- orthorhombic SrPd3In [Imma, #74]: ML-r²SCAN reflectance at a wavelength of 450 nm 54.2 %
- monoclinic Ba3Al2P4 [C2/c, #15], barium vacancy: ML-r²SCAN with HSE06 band edges (remark: further charges may be stable) trap depth Ec − Et (1-/0) 1.53 eV
- trigonal HfW2O8 [P-31c, #163]: ML-r²SCAN+rVV10 energy offset of the second conduction band from the first 0.02 eV
- orthorhombic KCdSb [Cmmm, #65]: ML-r²SCAN theoretical density 4.55 g/cm^3
- P2O5–SiO2–MgO glass (28.2 mol% P2O5, 43.6 mol% SiO2, 28.2 mol% MgO): ML-r²SCAN+rVV10 (remark: a learned potential made the glass) bond length (mean) 1.685 Å
- orthorhombic AgInTeS [Pna21, #33]: ML-r²SCAN+rVV10 and r²SCAN hole polaron stabilization energy 13.4 meV
- monoclinic Cs3ThH8 [Cm, #8]: ML-r²SCAN theoretical density 4.10 g/cm^3
- orthorhombic NaSi2N3 [Cmc21, #36]: ML-DD-r²SCANH offset of the lowest direct gap above the band gap computed with DD-r²SCANH 0.285 eV
- tetragonal In2Ni3Pt8Au3 [P4/mmm, #123]: ML-r²SCAN reflectance at a wavelength of 633 nm 65.2 %
- orthorhombic Ti2Zr3Rh [Cmmm, #65]: ML-r²SCAN elastic tensor component C13 91 GPa
- Ca3Zr3Ga6Cu2 [C2/m]: ML-r²SCAN CIE 1976 lightness 76.4
- tetragonal B2Te3 [I41md, #109]: ML-r²SCAN+rVV10 and r²SCAN electron polaron coupling constant α 0.064
- orthorhombic Lu2Si2O7 [Pmn21, #31]: ML-r²SCAN shifted to the HSE06 gap birefringence in the long-wavelength limit 0.0235
- orthorhombic Zr15Al6Ag15Ir4 [Pmmn, #59]: ML-r²SCAN maximum ρλ over the transport axes 83 ×10⁻¹⁶ Ω m²
- tetragonal LiBSe2 [I-42d, #122], at T = 300 K: ML-r²SCAN+rVV10 off-diagonal contribution to lattice thermal conductivity in percent 1.4
- trigonal Sr3Ho2Tm4Te4Se8 [P-3m1, #164]: ML-r²SCAN theoretical density 6.26 g/cm^3
- tetragonal Pd6GeSb2 [I4mm, #107]: ML-r²SCAN density of states at the Fermi energy including spin-orbit interaction 0.296 per eV per atom
- orthorhombic RbFeF4 [Pbcm, #57]: ML-r²SCAN+U vibrational contribution to the free energy at 200 K 24.8 meV/atom
- trigonal Al3Zn2AsRh2 [P-3m1, #164]: ML-r²SCAN maximum ρλ over the transport axes 28.9 ×10⁻¹⁶ Ω m²
- Ca8SeS3O4 [I-43m]: ML-r²SCAN and r²SCAN+rVV10 birefringence δ 0.003
- orthorhombic Ge2AgZn [Cmcm, #63]: ML-r²SCAN −Re(ε)/Im(ε) at a wavelength of 633 nm 0.27
- monoclinic Ag2Zr4O9 [C2/m, #12]: ML-r²SCAN total integrated IR intensity 16666 km/mol
- monoclinic Ba2Ho(BO3)2F [P21/m, #11]: ML-r²SCAN highest zone-center longitudinal optical phonon frequency 1391 1/cm
- orthorhombic Mn2ZnGa5 [Pbam, #55]: ML-r²SCAN reflectance at a wavelength of 450 nm 61.5 %